Estimated by a model fitted to DFT

Calculations on cubic Si(100) covered by orthorhombic Ni2Si(001) with ML-r2SCAN+rVV10 (remark: this method failed a lab check: work of separation) yield a separation work of 3.1 J m⁻².
With ML-r2SCAN+rVV10, we obtain for monoclinic CoGe(100) covered by cubic Yb(111) a separation work of 2.54 J m⁻².
Calculations on Fd-3m LaRu2(110) on P63/mmc AlTi4N3(0001) with ML-r2SCAN+rVV10 yield a separation work of 4.49 J m⁻².
Calculations on tetragonal K2PtCl4(111) covered by tetragonal Bi2OS2(001) with ML-r2SCAN+rVV10 yield a separation work of 0.22 J m⁻².
Calculations on P4/nmm ZrS(001) on R-3m Y2C(0001) with ML-r2SCAN+rVV10 yield a separation work of 1.91 J m⁻².
Calculations on tetragonal ZnSnAs2(100) covered by cubic TmTl(100) with ML-r2SCAN+rVV10 (remark: this method failed a lab check: work of separation) yield a separation work of 2.61 J m⁻².
Calculations on monoclinic As2S3(010) covered by hexagonal NiSb(10-11) with ML-r2SCAN+rVV10 (remark: this method failed a lab check: work of separation) yield a separation work of 1.03 J m⁻².
Calculations on tetragonal ZrO2(001) covered by TaN(10-10) [P-6m2] with ML-r2SCAN+rVV10 (remark: this method failed a lab check: work of separation) yield a separation work of 0.8 J m⁻².
With ML-r2SCAN+rVV10, we obtain for P4/mbm Hf3Ge2(111) on 4H SiC(10-10) (remark: this method failed a lab check: work of separation) a separation work of 3.38 J m⁻².
With ML-r2SCAN+rVV10, we obtain for Pm-3m BaSnO3(110) on P42/nmc HfO2(100) a separation work of 2.04 J m⁻².
Calculations on rhombohedral NiCl2(0001) covered by monoclinic TaAs2(10-1) with ML-r2SCAN+rVV10 (remark: this method failed a lab check: work of separation) yield a separation work of 0.24 J m⁻².
With ML-r2SCAN+rVV10, we obtain for C2/m Ta2Te3(20-1) on Pm-3m Cu3Au(100) a separation work of 1.31 J m⁻².
Calculations on cubic V(111) covered by hexagonal CoSn(10-10) with ML-r2SCAN+rVV10 yield a separation work of 4.16 J m⁻².
Calculations on cubic CsCl(110) covered by tetragonal NbIr(101) with ML-r2SCAN+rVV10 (remark: this method failed a lab check: work of separation) yield a separation work of 0.68 J m⁻².
With ML-r2SCAN+rVV10, we obtain for rhombohedral HgIn(01-12) covered by hexagonal Mg(10-10) a separation work of 1.31 J m⁻².
With ML-r2SCAN+rVV10, we obtain for tetragonal TaP(101) covered by orthorhombic Ti2Se(010) a separation work of 3.87 J m⁻².
With ML-r2SCAN+rVV10, we obtain for hexagonal Si3N4(10-10) covered by cubic V(111) (remark: this method failed a lab check: work of separation) a separation work of 3.58 J m⁻².
Calculations on tetragonal Sn(110) covered by hexagonal TaSi2(0001) with ML-r2SCAN+rVV10 yield a separation work of 2.11 J m⁻².
Calculations on Pnma LaFeO3(100) on I-42m Ag2ZnSnS4(001) with ML-r2SCAN+rVV10 yield a separation work of 0.69 J m⁻².
With ML-r2SCAN+rVV10, we obtain for cubic LaMg3(110) covered by cubic ScS(100) a separation work of 1 J m⁻².
With ML-r2SCAN+rVV10, we obtain for tetragonal Gd2BiO2(001) covered by orthorhombic ScGe2(021) a separation work of 2.23 J m⁻².
Calculations on hexagonal NbN(10-11) covered by orthorhombic MoP2(010) with ML-r2SCAN+rVV10 yield a separation work of 2.62 J m⁻².
Calculations on tetragonal InGaAs2(100) [zincblende (110)] covered by orthorhombic Ru2Si(010) with ML-r2SCAN+rVV10 (remark: this method failed a lab check: work of separation) yield a separation work of 2.29 J m⁻².
Calculations on P6/mmm YbSi2(11-20) on C2/m As2Te3(001) with ML-r2SCAN+rVV10 (remark: this method failed a lab check: work of separation) yield a separation work of 0.72 J m⁻².